Learned estimates of DFT results for materials that may not exist (not first-principles results).

At the ML-r²SCAN shifted to the HSE06 gap level, Ca6MgOs2O12 (C2/m) shows a birefringence Δn at long wavelengths of 0.102.